Neural-network predictions for real and hypothetical materials.

Q: What does ML-r2SCAN+rVV10 give for the (11-23) surface plane of Cs6Hg7 (P63/mmc)?
A: The surface energy per unit area is 0.24 J m-2.

Task: estimate the ML-DFT (r2SCAN) result for the (211) surface plane of Bi2PdO4 (P4/ncc).
Answer: surface energy per unit area 0.65 J m-2

Q: What does ML-DFT (r2SCAN) give for the (111) surface of Ge15CdTe16 (Im-3m)?
A: The surface energy per unit area is 0.23 J m-2.

Q: What does ML-r2SCAN+rVV10 give for the (10-12) surface plane of KAgSe (P63/mmc)?
A: The surface energy per unit area is 0.47 J m-2.

Task: estimate the ML-r2SCAN+rVV10 result for the (010) surface plane of Rb2Ag2SnSe4 (P2/c).
Answer: surface energy per unit area 0.34 J m-2

Q: What does ML-DFT (r2SCAN) give for the (21-31) surface of LiAl6Ga (R-3)?
A: The surface energy per unit area is 0.79 J m-2.

Q: What does ML-DFT (r2SCAN) give for the (112) surface of SrYMg30O32 (P4/mmm)?
A: The surface energy per unit area is 1.04 J m-2.

Q: What does ML-DFT (r2SCAN) give for the (101) surface plane of Ba2LaAgBr8 (I4/mmm)?
A: The surface energy per unit area is 0.20 J m-2.